Machine-learning estimates for real and hypothetical materials (not simulated directly):

We ran ML-HSE06 + SOC on the AlAsP (68.75% P)/GaAsP (68.75% P) heterojunction, strained to In0.375Al0.625As (001) (remark: this method failed a lab check) and found that its valence band offset (first layer relative to the second layer) is -0.57 eV.

When Fe(110)/Ca-terminated CaZrO3(010) is calculated with ML-r²SCAN+rVV10 with HSE06 band edges, the n-type Schottky barrier height is 1.58 eV.

When Ca4BAsBr2O8 (space group P-1) is calculated with ML-HSE06, the ε_∞ is 2.96.

When a N-for-O substitution in W2YLiO8 (space group P2/c) is calculated with an ML model of the study of a defect (r²SCAN, against HSE06's band edges) (remark: further charges may be stable), the mid-gap defect formation energy in the most favourable chemical-potential limit is 2.39 eV.

When perovskite CaSnO3(100) with a Ni3Se2(01-12) overlayer is calculated with ML-r²SCAN+rVV10 with HSE06 band edges (remark: this method failed a lab check), the n-type Schottky barrier height is 0.80 eV.

When MnPdRh2S8 (space group P2/m) is calculated with ML-HSE06, the predicted energy gap is 0.00 eV.

When Al(111)/MoO3(100) is calculated with ML-r²SCAN+rVV10 with HSE06 band edges, the n-type Schottky barrier height is 0.34 eV.

We ran ML-r²SCAN on OsSr2Cl6 (331) (space group Fm-3m) (from the bulk band edges) and found that its ionization energy is 5.38 eV.

When glassy Zn0.67Hf0.19Mg0.14O1.19 is calculated with ML-r²SCAN+rVV10 (remark: a learned potential made the glass), the Young's modulus E is 104 GPa.

We ran ML-RPBE on Al4Ge3 (001) (space group Amm2) and found that its E_ads(S) from RPBE is -1.01 eV.

We ran ML-r²SCAN with HSE06 band edges on a F-for-O substitution in Mo2O11P2 (space group Pnma) (remark: further charges may be stable) and found that its trap level E_t − E_v (0/-) is 4.14 eV.

When the Sb2Se3(100)/Ca2SiO4(100) heterojunction is calculated with ML-r²SCAN+rVV10 with HSE06 band edges, the valence band offset (film relative to the substrate) is 1.16 eV.

We ran an ML model of a dielectric-dependent hybrid + SOC on the SrZr0.25Sn0.75O3/Ba0.5Sr0.5Hf0.75Ti0.25O3 heterojunction, strained to La0.5Bi0.5In0.5Y0.5O3 (001) (remark: this method failed a lab check) and found that its valence band offset (first layer relative to the second layer) is -0.35 eV.

We ran ML-r²SCAN+rVV10 on ZnSe(110)/Ca4P2O(001) (remark: this method failed a lab check) and found that its work of separation is 0.69 J/m^2.

We ran ML-r²SCAN+rVV10 on SbAsSe3 (space group C2/m) (temperature: 300) and found that its average lattice thermal conductivity κ_L at 300 K without isotope scattering (Boltzmann transport equation, r2SCAN) is 1.20 W/mK.

When the β-(Al0.75In0.25)2O3/β-Ga2O3 heterojunction, strained to β-Al1.5Ga0.5O3 (010) is calculated with an ML model of a dielectric-dependent hybrid + SOC (remark: this method failed a lab check), the conduction band offset (second layer relative to the first layer) is -0.77 eV.

We ran ML-r²SCAN on Zn2VReO8 (space group C2) and found that its effective hole mass is 3.9 m0.

We ran ML-r²SCAN with HSE06 band edges on a F-for-S substitution in FeSbS (space group P2_1/c) (growth conditions giving the lowest defect formation energy) (remark: further charges may be stable) and found that its formation energy with the Fermi level at midgap is 2.10 eV.

When NbSb3O7 (space group P-1) is calculated with ML-r²SCAN+rVV10, the predicted energy gap is 2.56 eV.

We ran ML-r²SCAN on HgNa2O2 (110) (space group I4/mmm) (from the bulk band edges) and found that its ionization energy is 4.99 eV.

When Ir3As2Se2 (001) (space group C2/m) is calculated with an ML model of the study of adsorption in HSE06 (starting from r²SCAN's structures), the hybrid-DFT (HSE06) adsorption energy for *H is -0.37 eV.

We ran ML-r²SCAN on glassy Hf0.38La0.29Al0.17Zr0.16O1.77 (remark: a learned potential made the glass) and found that its static relative permittivity is 20.1.

When TiCu3NiB12Mo4 (space group Cmcm) is calculated with ML-r²SCAN, the predicted energy gap is 0.00 eV.

We ran ML-HSE06 + SOC on In0.1875Ga0.8125As0.6875Sb0.3125/In0.5Al0.5As0.375P0.625 on InP(001) (remark: this method failed a lab check) and found that its conduction band offset (second layer relative to the first layer) is 0.50 eV.

When the Fe3Sr–ZrO2 interface is calculated with ML-r²SCAN (remark: a learned potential made the glass), the unrelaxed work of separation is 2.48 J/m^2.

When V3Si4Ge2O19 (space group P2_1/m) is calculated with ML-r²SCAN+U and HSE06, the static relative permittivity is 8.2.

When InBaSiH (space group P2_1/c) is calculated with ML-r²SCAN, the average electron effective mass is 0.40 m0.

When TiTbO3F (space group C2/m) is calculated with ML-r²SCANh (remark: without LO-TO splitting), the highest-frequency Γ mode without LO–TO splitting is 814 1/cm.

We ran ML-r²SCAN on a dilute Zr solute in Pt (space group Im-3m) and found that its solution energy relative to the elemental solute is -4.37 eV.

We ran ML-r²SCAN+U on Mn2FeTaO6 (space group P1) and found that its effective hole mass is 6.5 m0.

When the PbSnO3/PbZrO3 heterojunction, strained to Ba0.5Sr0.5HfO3 (001) is calculated with an ML model of a dielectric-dependent hybrid + SOC (remark: this method failed a lab check), the conduction band offset (second layer relative to the first layer) is 0.79 eV.

We ran ML-r²SCAN+rVV10 with HSE06 band edges on P63/mmc MoTe2(0001) on Cmc21 Al4CO4(110) and found that its valence band offset (film relative to the substrate) is 1.82 eV.